Estimates, from a fitted model

compound | ML-estimated melting temperature [K]
Yb3Ge5 | 1300
GeS4SrZn | 1300
PbI4 | 520
AlTe | 1200
dizirconium trioxide | 2300
Au2Zr | 1900
GdLuO3 | 2600
Br4Hf | 680